Values estimated by a neural network for known or invented materials:

formula, space group, method, result
Mg13Au2, P-1, ML-r2SCAN, interband ε2 (1.25 eV) 42.1
Y2W2O9, Pbcn, ML-r2SCAN, predicted gap slope with log volume -1.52 eV